At the ML-r2SCAN+rVV10 level, the (010) surface of Fe4Ni [Fmmm, No. 69] shows an electron work function of 4.8 eV.